1. Os3Pt/amorphous Al2O3 interface: ML-r²SCAN (remark: a learned potential made the glass) unrelaxed work of separation 1.52 J/m^2
2. MgCu2/AlSb(110) contact: ML-r²SCAN interfacial energy 0.57 J/m^2
3. NaGaSe2 in I4/mcm: ML-HSE estimated energy gap 2.32 eV
4. Mn2GdTi2O8 in P1, No. 1: ML-r2SCAN+U estimated energy gap 0.80 eV